Approximate values: calculated results with some random noise added.

For a system consisting of C on O's site next to Ti on Hf's site in HfO2 (Pca21), the approximate r2SCAN relative energy of the most stable configuration found at 4.0 Å separation (q = -2, closest pair set to zero) is 0.6 eV.
Evaluating the electron barrier from In0.5Al0.5As0.625Sb0.375 into AlAs0.1875Sb0.8125 for the interface of In0.5Al0.5As0.625Sb0.375 with AlAsSb (Sb fraction 0.8125), (001) orientation, at the in-plane lattice constant of Al0.125Ga0.875Sb with approximate HSE06 + spin-orbit coupling gives 0.3 eV.
With approximate r2SCAN, the energy change on moving the impurity from bulk silicon to the interface for interstitial lithium at the interface of Si0.5Ge0.5 grown on (001)-oriented silicon (1.69×10¹⁴ cm⁻²) (remark: the alloy is an ordered stand-in) is 0.0 eV.
At the approximate HSE06 level, the energy change on moving the impurity from bulk silicon to the interface for H as an interstitial at the interface of Si0.75Ge0.25 on Si(110) (1.19×10¹⁴ per cm²) (remark: the alloy is an ordered stand-in) is about 0.00 eV.
What does approximate r2SCAN give for the complex binding energy (positive means attraction) for F_N (q = +2) + V_Ga (q = -1) ⇌ (F_N-V_Ga) (q = +1) of a pair made of fluorine on the nitrogen site and a gallium vacancy (F_N–V_Ga) in hexagonal gallium mononitride? 2.85 eV.
If approximate HSE06 + spin-orbit coupling is used for the interface of AlP with GaP, (001) orientation, at the in-plane lattice constant of AlP, the resulting electron barrier from AlP into GaP is 0.64 eV.
The approximate dielectric-dependent hybrid + spin-orbit coupling functional places the hole barrier from β-Al1.25In0.25Ga0.5O3 into β-Al1.5In0.5O3 for the interface of β-Al1.25In0.25Ga0.5O3 with β-(Al0.75In0.25)2O3, (−201) orientation, at the in-plane lattice constant of β-Al1.5In0.5O3 (remark: this method failed a lab check: barrier for holes) at 0.0 eV.
Entry for fluorine interstitial migration in α-quartz germanium(IV) oxide (P3121, q=+1): approximate r2SCAN upper bound to the energy barrier for migration in three dimensions = 1.35 eV.
In the approximate r2SCAN description of a pair made of calcium on the zirconium site and an oxygen vacancy (Ca_Zr–V_O) in monoclinic zirconium(IV) oxide (P21/c), the relative energy of the most stable configuration found at 4.57 Å separation (q = 0, closest pair set to zero) is 0.8 eV.
The energy change on moving the impurity from bulk silicon to the interface for interstitial copper at the interface of Si0.75Ge0.25 grown on (001)-oriented silicon (0.84×10¹⁴ cm⁻²) (remark: the alloy is an ordered stand-in), according to approximate r2SCAN, is about -0.02 eV.
For a system consisting of substitutional Cd on the Al, Ga or In site at the In0.5Al0.5P/In0.5Ga0.5P(001) heterointerface (0.78×10¹⁴ cm⁻²), the approximate r2SCAN energy to transfer the dopant from the In0.5Al0.5P interior to the interface is -0.2 eV.
The approximate r2SCAN+rVV10 with HSE06 band edges prediction for the hole barrier from BiO2 into SiC of 4H SiC(11-20) with a BiO2(100) [C2/c] overlayer is -0.44 eV.
Checked the approximate r2SCAN (+1/0) charge transition level above the VBM for a pair made of sulfur on the phosphorus site and silicon on the indium site (S_P–Si_In) in zinc-blende indium monophosphide (remark: at or just beyond a band edge in HSE06) and got 1.52 eV.
Applied to Ga-doped a-Co0.50Si0.50/Si contact sample 1 (dopant on Si site 4, layer 2, coordination: 2 Co + 3 Si), approximate r2SCAN (VASP, relaxed, k points: 4) gives the segregation energy relative to the bulk as -0.9 eV.
According to approximate r2SCAN, the relative energy of the most stable configuration found at 4.05 Å separation (q = 0, closest pair set to zero) for a pair made of nitrogen on the oxygen site and niobium on the zirconium site (N_O–Nb_Zr) in baddeleyite (zirconium(IV) oxide) equals about 0.62 eV.
